Surrogate-model predictions

Within ML-estimated r²SCAN+rVV10, tetragonal YSi2(001) on an antifluorite Rh2P(110) substrate is found to have a work of separation (WoS) of 3.2 J/m^2. Within ML-estimated r²SCAN+rVV10, δ-NbN(100) on a B2 VTc(111) substrate is found to have a work of separation (WoS) of 3.13 J/m^2. Pm-3m ZrRh3(100) on Fm-3m LaTe(100) was studied in ML-estimated r²SCAN+rVV10, where its work of separation (WoS) equals 2.83 J/m^2. rhombohedral Ni3S2(10-11) on a C15 YPt2(111) substrate was studied in ML-estimated r²SCAN+rVV10, where its work of separation (WoS) equals 2.6 J/m^2. Pm-3m MgAu(110) on Cmc21 Mg2PN3(100) was studied in ML-estimated r²SCAN+rVV10 (remark: this method failed a lab check: work of separation), where its work of separation (WoS) equals 1.09 J/m^2. cubic YSe(100) on a cubic CoAl2O4(100) substrate was studied in ML-estimated r²SCAN+rVV10 (remark: this method failed a lab check: work of separation), where its work of separation (WoS) equals 2.56 J/m^2. Within ML-estimated r²SCAN+rVV10, trigonal La2O3(01-11) on a rhombohedral KErS2(0001) substrate is found to have a work of separation (WoS) of 0.33 J/m^2. hexagonal La(0001) on a hexagonal NbB2(11-20) substrate was studied in ML-estimated r²SCAN+rVV10, where its work of separation (WoS) equals 3.43 J/m^2. Within ML-estimated r²SCAN+rVV10, P63/mmc Ru2B3(10-12) on P63/m Si3N4(11-20) (remark: this method failed a lab check: work of separation) is found to have a work of separation (WoS) of 3.72 J/m^2. trigonal CaCd2Sb2(01-11) on a hexagonal InN(10-10) substrate was studied in ML-estimated r²SCAN+rVV10, where its work of separation (WoS) equals 1.21 J/m^2. Within ML-estimated r²SCAN+rVV10, orthorhombic IrGe(011) on a tetragonal Y2BiO2(101) substrate is found to have a work of separation (WoS) of 1.5 J/m^2. TiAl(101) bonded to WO3(001) was studied in ML-estimated r²SCAN+rVV10 (remark: this method failed a lab check: a work of adhesion's change between two substrates), where its interfacial cleavage energy equals 2.29 J/m^2. Within ML-estimated r²SCAN+rVV10, cubic GaN(110) on a monoclinic ZnSiO3(110) substrate is found to have a work of separation (WoS) of 1.23 J/m^2. Within ML-estimated r²SCAN+rVV10, cubic MgS(100) on a cubic HfO2(110) substrate is found to have a work of separation (WoS) of 0.97 J/m^2. Within ML-estimated r²SCAN+rVV10, NiAl(110) bonded to TaN-ended Ta2N(10−11) (remark: this method has passed no lab check, and failed one on pairs that react) is found to have an interfacial cleavage energy of 2.63 J/m^2. cubic Nb3Al2C(100) on a rhombohedral GeSb2Te4(0001) substrate was studied in ML-estimated r²SCAN+rVV10 (remark: this method failed a lab check: work of separation), where its work of separation (WoS) equals 1.82 J/m^2. Within ML-estimated r²SCAN+rVV10, cubic TmAu(110) on a monoclinic TaSb2(10-1) substrate is found to have a work of separation (WoS) of 1.79 J/m^2. hexagonal AlB2(10-12) on a cubic YMg(100) substrate was studied in ML-estimated r²SCAN+rVV10, where its work of separation (WoS) equals 3.29 J/m^2. P63mc ZnO(10-10) on R-3 CaSnO3(01-12) was studied in ML-estimated r²SCAN+rVV10, where its work of separation (WoS) equals 1.31 J/m^2. bcc Nb(111) on a fcc Al(111) substrate was studied in ML-estimated r²SCAN+rVV10, where its work of separation (WoS) equals 3.5 J/m^2. cubic LaPd3(111) on an orthorhombic TiGe2(010) substrate was studied in ML-estimated r²SCAN+rVV10, where its work of separation (WoS) equals 2.29 J/m^2. cubic Rb2Se(110) on a cubic GaP(110) substrate was studied in ML-estimated r²SCAN+rVV10, where its work of separation (WoS) equals 0.57 J/m^2. Within ML-estimated r²SCAN+rVV10, Sr(001) bonded to K-ended KMgF3(001) (remark: this method failed a lab check: a work of adhesion's change between two substrates) is found to have an interfacial cleavage energy of 0.2 J/m^2. hexagonal Pm(0001) on a hexagonal Pd2Si(0001) substrate was studied in ML-estimated r²SCAN+rVV10, where its work of separation (WoS) equals 3.49 J/m^2. fcc Pb(111) on a cubic InSb(110) substrate was studied in ML-estimated r²SCAN+rVV10 (remark: this method failed a lab check: work of separation), where its work of separation (WoS) equals 0.67 J/m^2. rhombohedral CaMgC2O6(10-14) on a rhombohedral BaGeF6(01-12) substrate was studied in ML-estimated r²SCAN+rVV10, where its work of separation (WoS) equals 0.72 J/m^2. Within ML-estimated r²SCAN+rVV10, hexagonal BaAgP(10-10) on a β-BeO2H2(001) substrate is found to have a work of separation (WoS) of 0.66 J/m^2. Within ML-estimated r²SCAN+rVV10, P63/mmc NiAs(10-10) on Im-3m Na(100) is found to have a work of separation (WoS) of 1.46 J/m^2. δ-Ni2Si(001) on a rhombohedral Ba3W2O9(01-12) substrate was studied in ML-estimated r²SCAN+rVV10 (remark: this method failed a lab check: work of separation), where its work of separation (WoS) equals 0.99 J/m^2. hexagonal Ti5Si3(0001) on a hexagonal Li3As(0001) substrate was studied in ML-estimated r²SCAN+rVV10 (remark: this method failed a lab check: work of separation), where its work of separation (WoS) equals 1.86 J/m^2. trigonal La2O2S(0001) on an α-Li3N(10-10) substrate was studied in ML-estimated r²SCAN+rVV10, where its work of separation (WoS) equals 0.98 J/m^2. tetragonal MnAl(001) on a trigonal IrGe4(10-11) substrate was studied in ML-estimated r²SCAN+rVV10, where its work of separation (WoS) equals 2.78 J/m^2.